Every entry in this file is a machine-learned estimate of what the listed functional would return, not a calculated or measured result. Some random noise has been added.

With ML-estimated HSE06, the pair dissociation energy (energy needed to split the neutral pair into isolated neutral defects) for Ni substituting for Ge and one Sr atom in place of a host Ge atom on neighbouring sites in SiGe, ordered as zinc blende (the real alloy is random) is 1.55 eV.
For the Ti_i defect at the junction of Rh2Ge and SiGe(001) (remark: an idealized interface), the interfacial segregation energy (energy at the preferred interface site, taking the semiconductor interior as zero) expected from ML-estimated r2SCAN is -1.7 eV.
The ML-estimated HSE06 data give the binding energy (drop in energy from two distant neutral defects to one neutral pair) for one Ru atom in place of a host Ga atom and substitutional W on the In site side by side in In0.5Ga0.5As, with In and Ga in alternate (001) planes (the real alloy is mostly random) as about 0.2 eV.
We consider SiGe containing a single Sc interstitial and Nb at an interstitial site as nearest neighbours, for which the ML-estimated HSE06 binding energy (drop in energy from two distant neutral defects to one neutral pair) is 1.23 eV.
Estimated pair binding energy for the nearest-neighbour pair of P occupying one O site and the F interstitial in SnO (P4/nmm) (remark: all defects neutral) (ML-estimated HSE06): 0.3 eV.
At the ML-estimated HSE06 level, the pair binding energy for the 1NN complex of H at a site normally held by S with the As_S substitutional defect in monolayer MoS2 (remark: all defects neutral) is about 0.97 eV.
The ML-estimated r2SCAN+rVV10 prediction for the impurity-modified work of separation of Au(001) on Ru-ended RuSi(111) (caesium chloride structure) with S at a coverage of 0.41 ML trapped beneath the film (remark: this method has passed no lab check, and failed one on pairs that react) is 0.6 J/m2.
Q: What is the ML-estimated r2SCAN relaxed interfacial work of separation for Ni(111) on Ti-ended Ti3AlC2(0001) (312 MAX structure) with an amount of P equivalent to 1/2 ML trapped beneath the film (remark: not checked against measurements)? A: 4.40 J/m².
In this work, the dopant segregation energy for Yb (fcc) on Si(110) with a single Zn interstitial at the interface (remark: an idealized interface) at the ML-estimated r2SCAN level is about -2.7 eV.
Q: What is the ML-estimated HSE06 pair binding energy (energy of the isolated neutral defects minus that of the neutral pair) for one Mn atom in place of a host Si atom directly beside Cr at an interstitial site in silicon? A: about 2.55 eV.
Going by ML-estimated r2SCAN, the dopant segregation energy (best interface site relative to the semiconductor interior, negative if the interface is preferred) for Be substituting for Si at the interface that Si(001) forms with RhIn (remark: an idealized interface) should be about -2.20 eV.
For the pair binding energy of a single Pt interstitial next to C on the Se sublattice in zinc-blende ZnSe (remark: all defects neutral), ML-estimated HSE06 yields 3.5 eV.
If ML-estimated HSE06 is used for the Hf_Mo substitutional defect paired with an extra Al atom between lattice sites at nearest-neighbour distance in MoS2 (P63/mmc) (remark: all defects neutral), the resulting pairwise binding energy is 1.4 eV.
